# Properties predicted by machine learning

crystal; space group; case; method; remark; result
yttrium iron aluminum silicide (YFeAlSi2); P3m1; -; ML-r2SCAN meta-GGA; -; shear elastic modulus 57 GPa
Fe3Si12Os4Ru; Pbcn; -; ML-r2SCAN meta-GGA; -; electron band mass 1.55 m_e
In4SnSe7; Pc; -; ML-r2SCAN+rVV10; without LO-TO splitting; top zone-centre optical mode 241 cm^-1
TlCd5O(OH)6Br5; Pm; (20-1) surface; ML-r2SCAN+rVV10; -; γ_surf 0.42 J/m²
non-crystalline Ba–Nb–O (19.1 at.% Ba, 17.6 at.% Nb and 63.2 at.% O); -; -; ML-r2SCAN+rVV10; a learned potential made the glass; E-modulus 46.0 GPa
rubidium tellurite (Rb2TeO3); Pnma; -; ML-r2SCAN meta-GGA; -; clamped-ion dielectric permittivity ε(∞) 2.81
amorphous SiO2–HfO2 dielectric stack incorporating a layer of Th–Mg–O with cation fractions of 75% Th and 25% Mg; -; -; ML-r2SCAN meta-GGA; "a learned potential made the glass; this method failed a lab check; the HfO2 is largely crystalline"; V_t shift -0.387 V
Mn2WS4; P-1; at 300 K; ML-r2SCAN meta-GGA; -; phonon thermal conductivity of the isotopically pure crystal 6.7 W/(m K)
Tl4IBr3(101) surface; Cmmm; -; ML-r2SCAN+rVV10; -; γ_surf 0.23 J/m²
zirconium gallium bismuth phosphide (ZrGa15Bi8P8); C2; -; ML-HSE06 hybrid DFT; -; estimated E_g 0.00 eV
1L-BiOI supported on VS2; -; -; ML-r2SCAN+rVV10; -; rigid work of separation 0.26 J/m²
thorium vanadium oxide (ThV4O12); P4/nbm; (111) slab; ML-r2SCAN meta-GGA; -; E_vac − E_VBM 8.12 eV
hafnium iridium antimonide (HfIrSb2); Cmcm; V_Hf^× center, Hf-rich conditions; ML-r2SCAN meta-GGA; -; E_f 2.05 eV
magnesium cobalt aluminum oxide (MgCoAlO4); P4122; 300 K; ML-r2SCAN+U; -; phonon thermal conductivity of the isotopically pure crystal 49 W/(m K)
BiFeTiO5; P-1; -; ML-HSE06 hybrid DFT; -; estimated E_g 3.66 eV
corundum-structured Ga2O3(11−20)/Ca(111) interface; -; -; ML-r2SCAN+rVV10 with HSE06 band edges; -; electron barrier height 0.02 eV
P213 RuSi(100) on I-42d CuAlTe2(110); -; -; ML-r2SCAN+rVV10 with HSE06 band edges; -; valence band offset ΔE_v (positive if lower in CuAlTe2) 0.38 eV
Zn15GeMo6O31; P21/c; -; ML-HSE06 hybrid DFT; -; estimated E_g 1.76 eV
cerium hafnium oxide (CeHf7O16); P1; Ce and Hf on each other's sites, charge: 0; ML-r2SCAN meta-GGA; -; E_f (close antisite pair) -0.10 eV
crystalline MoNbC2/amorphous HfSiO4 gate stack; -; -; ML-r2SCAN meta-GGA; a learned potential made the glass; unrelaxed work of adhesion 0.85 J/m²
silver niobium telluride (Ag2Nb4Te11); P42/mnm; 300 K; ML-r2SCAN meta-GGA; -; phonon thermal conductivity of the isotopically pure crystal 1.78 W/(m K)
amorphous N69B18Al13 oxide; -; -; ML-r2SCAN+rVV10; a learned potential made the glass; E-modulus 40.7 GPa
amorphous Ge16As11Se69S4; -; -; ML-r2SCAN+rVV10; a learned potential made the glass; mass density (ρ) 4.13 g/cm^3
AlTaO4; Pbcn; N on O's site; ML-HSE06 hybrid DFT; further charges may be stable; ε(0/-) − E_v 2.13 eV